Surrogate-model predictions

## Pm-3m ScAl3 (100)/Pm-3m TmAu (100) interface
estimated r2SCAN+rVV10 results
work of separation: 2.64 J/m²

## I4_1/amd Sn (101)/I4/mmm Ba2ZrO4 (110) interface
estimated r2SCAN+rVV10 results
remark: this method failed a lab check: work of separation
work of separation: 0.77 J/m²

## I4/m Ti4O5 (100)/P6_3mc CdS (10-10) interface
estimated r2SCAN+rVV10 results
remark: this method failed a lab check: work of separation
work of separation: 1.63 J/m²

## P6_3/mmc Be (0001)/Pm-3m LaSn3 (100) interface
estimated r2SCAN+rVV10 results
work of separation: 1.88 J/m²

## Pmmn Cu3Al (100)/P-31c Ti6O (10-10) interface
estimated r2SCAN+rVV10 results
work of separation: 3.49 J/m²

## I4/m Ti5Te4 (110)/Pnma GdGaO3 (100) interface
estimated r2SCAN+rVV10 results
remark: this method failed a lab check: work of separation
work of separation: 0.71 J/m²

## I4/mmm WSi2 (110)/F-43m CdTe (111)A interface
estimated r2SCAN+rVV10 results
remark: this method failed a lab check: work of separation
work of separation: 1.27 J/m²

## Pnma SrIn2O4 (100)/Cmcm BaPdS2 (110) interface
estimated r2SCAN+rVV10 results
work of separation: 1.17 J/m²

## Pm-3m KMgH3 (100)/I-42d ZnSiAs2 (100) interface
estimated r2SCAN+rVV10 results
work of separation: 0.95 J/m²

## CuAu (101) deposited on CaWO4 (001) (scheelite type)
estimated r2SCAN+rVV10 results
remark: this method failed a lab check: a work of adhesion's change between two substrates
work of separation: 0.43 J/m²

## P-6m2 NbN (10-10)/Pm-3m PrCd (111) interface
estimated r2SCAN+rVV10 results
work of separation: 2.21 J/m²

## P6_3/mcm Ta5N6 (10-10)/Fm-3m LiCl (100) interface
estimated r2SCAN+rVV10 results
remark: this method failed a lab check: work of separation
work of separation: 1.17 J/m²

## Fm-3m NaI (100)/Pmn2_1 Te2SO7 (010) interface
estimated r2SCAN+rVV10 results
work of separation: 0.17 J/m²

## Pnma Sb2Se3 (100)/C2/m BiSe2 (100) interface
estimated r2SCAN+rVV10 results
work of separation: 0.47 J/m²

## P63/mcm Zr5Al3C(10-10) on Imm2 Cu2GeTe3(010)
estimated r2SCAN+rVV10 results
work of separation: 2.27 J/m²

## P6_3/mmc Nb2AlC (0001)/Fd-3m ScNi2 (111) interface
estimated r2SCAN+rVV10 results
work of separation: 4.82 J/m²